EuZn2Ga [Imm2] / ML-r2SCAN / absorption of a small sphere in water (400 to 700 nm) 14 μm²/μm³
As2 Ba1 Ca1 O7 [P-1] / ML-r2SCAN / elastic constant (C13) 36 GPa